## PbVO3 (Pnma, no. 62), at 300 K
ML-r²SCAN results
isotopically pure κph: 2.41 W/m·K

## a-ZrO2 covered by crystalline HfTaC2
ML-r²SCAN results
remark: a learned potential made the glass
unrelaxed work of adhesion: 2.17 J/m2

## RaLa4Ti4O15 (P-3c1, no. 165), (10-10) face, from the bulk band edges
ML-r²SCAN results
ionisation energy: 5.44 eV

## amorphous SiO2/HfO2 interface modified by an oxide layer of 75 at.% Sn and 25 at.% Nd on a cation basis
ML-r²SCAN results
remark: a learned potential made the glass; this method failed a lab check; the HfO2 is largely crystalline
threshold voltage shift ΔVth: -0.168 V

## Y2Mg3P4 (Pm)
ML-r2SCAN+rVV10 results
predicted Eg: 0.47 eV

## Li4Mg3InSnAu (F-43m, no. 216)
ML-r²SCAN results
shear modulus μ: 29.1 GPa

## MgSe0.8125Te0.1875/Al0.8125Ga0.1875As0.4375Sb0.5625 on GaAs(001)
ML-HSE06 + spin-orbit coupling results
remark: this method failed a lab check
conduction-band edge of the second layer above that of the first layer: -0.02 eV

## amorphous Fe65Al20Y15 alloy
ML-r²SCAN results
remark: a learned potential made the glass; the modulus is about 15% above a fully relaxed glass's
elastic modulus (E): 98 GPa

## Al0.8125Ga0.1875N/ZnO on Al0.1875Ga0.8125N(0001)
ML-HSE06 + spin-orbit coupling results
remark: this method failed a lab check
valence-band edge of the first layer above that of the second layer: -0.58 eV

## MgO, O vacancy migration, ion charge: -2, path: the easiest
ML-r2SCAN on a learned potential's paths results
Em: 2.41 eV

## AgPtTe4 (P2/m, no. 10)
ML-HSE results
predicted Eg: 0.00 eV

## GaAs(110) [F-43m]/CaTe(100) [Fm-3m] heterostructure
ML-r2SCAN+rVV10 with HSE06 band edges results
valence-band edge of the film above that of the substrate: 0.12 eV

## P4mm BaTiO3(110) on R-3m NaErS2(10-14)
ML-r2SCAN+rVV10 with HSE06 band edges results
remark: 4f levels left out
valence-band edge of the film above that of the substrate: -2.13 eV

## GaAsSb (50% Sb)/CdS interface, coherently strained to (110)-oriented In0.1875Al0.1875Ga0.625As
ML-HSE06 + spin-orbit coupling results
remark: this method failed a lab check
conduction-band edge of the second layer above that of the first layer: -0.61 eV

## CaTiO3 (C2/m), (20-1) surface
ML-r²SCAN results
specific surface energy: 0.81 J/m2

## CeTa2MoO7(AsO4)2 (P2/c)
ML-r2SCAN+D4 results
predicted Eg: 1.94 eV

## β-Ga2O3/β-AlGaO3 interface, coherently strained to (−201)-oriented β-In0.25Ga1.75O3
an ML model of a dielectric-dependent hybrid + spin-orbit coupling results
remark: this method failed a lab check
conduction-band edge of the second layer above that of the first layer: 0.81 eV

## amorphous 70TiO2·30GeO2
ML-HSE results
remark: a learned potential made the glass
predicted Eg including tail states: 4.06 eV

## Pt8PPd7 (P-4m2)
ML-r²SCAN results
bulk modulus B0: 225 GPa

## Ga8SbP7 (F-43m, no. 216), (110) face
ML-r2SCAN+rVV10 results
ionisation energy: 5.31 eV

## Cu(Te) alloy at 600 K
ML-r²SCAN results
segregation free energy at grain boundaries (ΔF_seg): -0.94 eV

## Si0.5Ge0.5/Ge on Si0.75Ge0.25(110)
ML-HSE06 + spin-orbit coupling results
remark: this method failed a lab check
valence-band edge of the first layer above that of the second layer: -0.55 eV

## Sn2SeS (P-4m2, no. 115)
ML-HSE results
ε_inf: 13.2

## Zn(0001) [P6_3/mmc]/HfZrO4(001) [P-1] [baddeleyite (001)] contact
ML-r2SCAN+rVV10 with HSE06 band edges results
remark: this method failed a lab check
Schottky barrier to the conduction band: 1.03 eV

## Ba24Ti5VO36 (P-1, no. 2)
ML-r2SCAN0 results
ΔHf: -3.07 eV per atom

## Ac3Au3As4 (I-43d, no. 220)
ML-r2SCAN, quasi-harmonic to first order results
αV/3 at room temperature (r2SCAN): 16.4 10⁻⁶/K

## Na3MoO3N (Pmn21), at 300 K
ML-r²SCAN results
isotopically pure κph: 4.1 W/m·K

## Se4O7 (P21), (30-2) surface, from the bulk band edges
ML-HSE results
ionisation energy: 7.53 eV

## W5Ir2 (I4/mmm, no. 139), (112) face
ML-r²SCAN results
WF: 4.52 eV

## SnO(001) [P4/nmm]/Y2Si2O7(110) [C2/m] heterostructure
ML-r2SCAN+rVV10 with HSE06 band edges results
valence-band edge of the film above that of the substrate: 3.40 eV

## Ba3Se4 (Pbam, no. 55)
ML-r²SCAN results
ε_inf: 5.70

## Cu, isolated Ni solute atom
ML-r²SCAN results
heat of solution ΔH_sol from the pure element: 0.08 eV